Estimated by a model fitted to DFT

Q: What does surrogate r²SCAN+rVV10 give for orthorhombic Bi2GeO5(100)/monoclinic HfSe3(001)?
A: The work of separation is 0.3 J/m².

Q: What does surrogate r²SCAN+rVV10 give for monoclinic Cu6Sn5(100)/tetragonal TiAl(001)?
A: The work of separation is 3.5 J/m².

Q: What does surrogate r²SCAN+rVV10 give for cubic TiC(100)/monoclinic SrBi2O4(100) (remark: this method failed a lab check: work of separation)?
A: The work of separation is 0.6 J/m².

Task: estimate the surrogate r²SCAN+rVV10 result for orthorhombic LaYO3(100)/orthorhombic Ag2SO4(011).
Answer: work of separation 1.4 J/m²

Task: estimate the surrogate r²SCAN+rVV10 result for orthorhombic Cr3C2(101)/tetragonal CrO2(100).
Answer: work of separation 3.4 J/m²

Task: estimate the surrogate r²SCAN+rVV10 result for hexagonal V2AlC(0001)/tetragonal HfGeO4(001) (remark: this method failed a lab check: work of separation).
Answer: work of separation 3.3 J/m²

Q: What does surrogate r²SCAN+rVV10 give for cubic NaCl(110)/orthorhombic Rb2ZnCl4(001)?
A: The work of separation is 0.4 J/m².

Q: What does surrogate r²SCAN+rVV10 give for tetragonal TaP(101)/cubic Co2MnGe(111)?
A: The work of separation is 4.5 J/m².

Q: What does surrogate r²SCAN+rVV10 give for orthorhombic V3B4(001)/orthorhombic YSi(001)?
A: The work of separation is 3.3 J/m².

Q: What does surrogate r²SCAN+rVV10 give for tetragonal W5Si3(110)/cubic GaSb(110) (remark: this method failed a lab check: work of separation)?
A: The work of separation is 2.3 J/m².

Task: estimate the surrogate r²SCAN+rVV10 result for cubic Nb3Ge(100)/tetragonal Ba4Sb2O(001) (remark: this method failed a lab check: work of separation).
Answer: work of separation 1.9 J/m²

Task: estimate the surrogate r²SCAN+rVV10 result for hexagonal Dy(0001)/rhombohedral NaRhO2(0001) (remark: this method failed a lab check: work of separation).
Answer: work of separation 1.6 J/m²

Task: estimate the surrogate r²SCAN+rVV10 result for cubic Nb(111)/cubic Th(111).
Answer: work of separation 3.1 J/m²

Q: What does surrogate r²SCAN+rVV10 give for rhombohedral PtCoO2(01-12)/orthorhombic CsCuO(110) (remark: this method failed a lab check: work of separation)?
A: The work of separation is 0.6 J/m².

Task: estimate the surrogate r²SCAN+rVV10 result for Pm-3m TmTl(110) on I-43m Pd16S7(110).
Answer: work of separation 3.2 J/m²

Task: estimate the surrogate r²SCAN+rVV10 result for cubic InTe(111)/cubic MgPd(110).
Answer: work of separation 1.4 J/m²

Task: estimate the surrogate r²SCAN+rVV10 result for hexagonal MnSb(10-10)/cubic Ta3Al2C(110).
Answer: work of separation 2.5 J/m²

Q: What does surrogate r²SCAN+rVV10 give for cubic Al(110)/orthorhombic Cu3Al(001)?
A: The work of separation is 2.4 J/m².

Task: estimate the surrogate r²SCAN+rVV10 result for Fm-3m Cu(111) on P42/mcm AgTaF6(001) (remark: this method failed a lab check: work of separation).
Answer: work of separation 0.9 J/m²

Q: What does surrogate r²SCAN+rVV10 give for cubic Cu(110)/cubic LaP(100) (remark: this method failed a lab check: work of separation)?
A: The work of separation is 1.9 J/m².

Q: What does surrogate r²SCAN+rVV10 give for P4132 Ta3Al2C(100) on Ia-3 Lu2O3(100) (remark: this method failed a lab check: work of separation)?
A: The work of separation is 2.2 J/m².

Q: What does surrogate r²SCAN+rVV10 give for orthorhombic GeS(100)/TiO2(100) (P4_2/mnm)?
A: The work of separation is 0.3 J/m².

Task: estimate the surrogate r²SCAN+rVV10 result for hexagonal Ho(0001)/hexagonal Ti2AlC(0001).
Answer: work of separation 3.1 J/m²

Q: What does surrogate r²SCAN+rVV10 give for orthorhombic Cu2SnTe3(010)/cubic RuTe2(100) (remark: this method failed a lab check: work of separation)?
A: The work of separation is 0.7 J/m².

Q: What does surrogate r²SCAN+rVV10 give for Al3Sc(111) bonded to CaO(110) (remark: this method failed a lab check: a work of adhesion's change between two substrates)?
A: The work of separation is 1.9 J/m².

Q: What does surrogate r²SCAN+rVV10 give for Ta(110) on OsB2(110) (ruthenium diboride structure) (remark: this method has passed no lab check, and failed one on pairs that react)?
A: The work of separation is 5.4 J/m².

Q: What does surrogate r²SCAN+rVV10 give for Fm-3m Al(100) on Cmcm HfSi2(001)?
A: The work of separation is 2.3 J/m².

Q: What does surrogate r²SCAN+rVV10 give for Fm-3m TaC(100) on F-43m ZnTe(100) (remark: this method failed a lab check: work of separation)?
A: The work of separation is 1 J/m².

Q: What does surrogate r²SCAN+rVV10 give for cubic AlSb(100)/cubic TmNiSb(100)?
A: The work of separation is 2.2 J/m².

Q: What does surrogate r²SCAN+rVV10 give for monoclinic NbAs2(10-1)/orthorhombic ScGe(111)?
A: The work of separation is 1.7 J/m².

Task: estimate the surrogate r²SCAN+rVV10 result for cubic Fe(110)/W(111) (Pm-3n).
Answer: work of separation 5.2 J/m²

Q: What does surrogate r²SCAN+rVV10 give for trigonal TiTe2(0001)/hexagonal Ti(0001)?
A: The work of separation is 2.1 J/m².